Estimated by a model fitted to DFT

When Pnma NiSi(001) on Fm-3m SrO(100) is calculated with estimated r²SCAN+rVV10 (remark: this method failed a lab check: work of separation), the work of separation is 1.2 J/m².